All values below are estimates from a machine-learned model of what the named method would give, not calculations or measurements. Some random noise has been added.

For a system consisting of oxygen occupying one Se site and one sulfur atom adsorbed on the sheet side by side in single-layer MoSe<sub>2</sub>, the estimated HSE06 pair dissociation energy (energy needed to split the neutral pair into isolated neutral defects) is -0.1 eV.
For the (C_{O} + Fe_{i}) complex in magnesium oxide (Fm-3m), estimated HSE06 gives the binding energy (energy released on pairing) for neutral pair from neutral constituents as 6.6 eV.
For the binding energy E$_b$ for neutral defects (energy cost of separating the pair) for an antimony–silicon defect pair ($\mathrm{Sb_{O}}$–$\mathrm{Si_{Sc}}$) in cubic scandium sesquioxide, the estimated HSE06 value is 3.9 eV.
If you need the binding energy (positive if they attract) (between neutral defects) for the aluminum–carbon complex (Al_i–C_i) in cubic zinc selenide, estimated HSE06 gives 3.51 eV.
